Predictions of a model fitted to DFT (not simulated directly)

BeSiSb2 (I-42d) | ML-r2SCAN and r2SCAN+rVV10 | normal-incidence reflectance below the band gap 0.31
monoclinic F11OSn6 (#8) | ML-r2SCAN+U and HSE06 | normal-incidence reflectance below the band gap 0.08
trigonal Bi6O12S (#165) | ML-r2SCAN meta-GGA | normal-incidence reflectance below the band gap 0.17
monoclinic LuMgO6RuSr (#7) | ML-HSE06 hybrid DFT | normal-incidence reflectance below the band gap 0.14